Values estimated by a neural network for known or invented materials:

Within ML-DFT-r2SCAN, rhombohedral Mn4Zr2RaBa2O15 in R3c is found to have an enthalpy of formation of -2.75 eV/atom.

ScP on AlGaN2(000-1) was studied in ML-r2SCAN with HSE06 band edges (remark: this method failed a lab check), where its n-SBH equals 1.48 eV.

ML phosphorene supported on Sb(0001) was studied in ML-r2SCAN+rVV10, where its unrelaxed work of separation W_sep equals 0.31 J/m^2.

Al0.5Ga0.5As0.9375P0.0625/GaSb on InAs(110) was studied in ML-HSE06+SOC (remark: this method failed a lab check), where its valence band offset ΔEv (positive if lower in GaSb) equals -0.63 eV.

bilayer GeReTe4 was studied in ML-r2SCAN+rVV10 (remark: this method failed a lab check), where its energy per unit area required to separate the layers equals 0.337 J/m^2.

Th2MnFe2B3O10 in P1 was studied in ML-r2SCAN+U, where its effective mass of holes equals 15.7 m0.

tetragonal TaLi2NaS4 in P-42m was studied in ML-r2SCAN+rVV10, where its effective mass of holes equals 2.46 m0.

A neutral Sb vacancy in Ta2SbSe2 in P21/m (Sb-rich) was studied in ML-DFT-r2SCAN, where its defect formation enthalpy ΔHf equals 2.35 eV.

a-Ge23S36Te41 was studied in ML-r2SCAN+rVV10 (remark: a learned potential made the glass), where its per-atom formation energy equals -0.10 eV/atom.

a-Si0.68Mg0.25Ti0.07O1.23N0.347 was studied in ML-DFT-r2SCAN (remark: a learned potential made the glass), where its ΔE_form equals -2.47 eV/atom.

Within ML-DFT-r2SCAN, a neutral N-site vacancy (V_N) in monoclinic Ti2Th2N3 in C2/m (N-rich) is found to have a defect formation enthalpy ΔHf of 4.24 eV.

The (100) surface of FrTiF6 in I4mm (from the bulk band edges) was studied in ML-DFT-r2SCAN, where its IP equals 9.21 eV.

the SrHfO3(001)/Sc(0001) interface was studied in ML-r2SCAN+rVV10 with HSE06 band edges, where its n-SBH equals 0.83 eV.

ML WSSe (S side down) supported on Ag(100) was studied in ML-r2SCAN+rVV10 with HSE06 band edges (remark: this method failed a lab check), where its n-SBH equals 0.39 eV.

InAs/In0.5Al0.5As0.5Sb0.5 on GaSb(001) was studied in ML-HSE06+SOC (remark: this method failed a lab check), where its valence band offset ΔEv (positive if lower in In0.5Al0.5As0.5Sb0.5) equals -0.12 eV.

Within ML-DFT-HSE06, the (11-1) surface of Cs2GeSe3 in C2/m (from the bulk band edges) is found to have an IP of 4.79 eV.

a-Si69C6N14B11 (2.233 g/cm3) was studied in ML-DFT-r2SCAN (remark: a learned potential made the glass), where its static dielectric constant equals 16.7.

Within ML-r2SCAN+rVV10, SHPO3 in Cc (at 300 K) is found to have a κL (isotopically pure) of 2.23 W/(m K).

Within ML-DFT-r2SCAN, orthorhombic ordered PdSn0.5Ge0.5 in Pbcm is found to have a plasma energy of 5.63 eV.

Within ML-HSE06+SOC, an InP/In0.9375Ga0.0625As0.25P0.75 heterostructure, coherently strained to (001)-oriented MgSe (remark: this method failed a lab check) is found to have a valence band offset ΔEv (positive if lower in In0.9375Ga0.0625As0.25P0.75) of -0.14 eV.

triclinic Zr2Lu2O7(-111) surface in P1 was studied in ML-DFT-r2SCAN, where its surface formation energy equals 1.14 J/m^2.

The (001) surface of PbBrI in Pnma was studied in ML-DFT-r2SCAN, where its surface formation energy equals 0.15 J/m^2.

Within an ML model of a learned potential, a-Ga26Ge15Se59 is found to have a density of 4.51 g/cm3.

Within ML-DFT-r2SCAN, tetragonal CuCaSrBa2 in P4/mmm is found to have a shear modulus G of 9.2 GPa.

Within ML-DFT-r2SCAN, Sr2Y3Ni3Ir2 in P422 is found to have an estimated energy gap of 0.00 eV.

the hexagonal WC(10-10)/orthorhombic LaOS(110) contact was studied in ML-r2SCAN+rVV10 with HSE06 band edges (remark: this method failed a lab check), where its n-SBH equals 2.35 eV.

Within ML-r2SCAN+rVV10 with HSE06 band edges, a Te-on-Ga antisite (Te_Ga) in orthorhombic CrGaTe3 in Pnma (in the growth that favours it most) (remark: further charges may be stable) is found to have a formation energy ΔEf with the Fermi level at the center of the bandgap of 1.45 eV.

a film of ErAu on InP(001) was studied in ML-DFT-r2SCAN, where its energy per unit interface area equals -0.48 J/m^2.

A Zn dopant on an As site (Zn_As) in orthorhombic BiAsTe3 in Pnma was studied in ML-DD-RSH-CAM (remark: further charges may be stable), where its (0/-1) level relative to the valence band maximum equals 0.04 eV.

antiperovskite InCo3N(100) surface was studied in ML-RPBE, where its energy of adsorption of OH (GGA-RPBE) equals 0.18 eV.

Within ML-r2SCAN+U+rVV10, monoclinic CoAcRbO4 in P2_1/m is found to have an electron effective mass m* of 25.6 m0.

a-Si20Zr24Te56 was studied in ML-r2SCAN with HSE06's shift (remark: a learned potential made the glass; this method failed a lab check), where its estimated Eg (Tauc) equals 1.23 eV.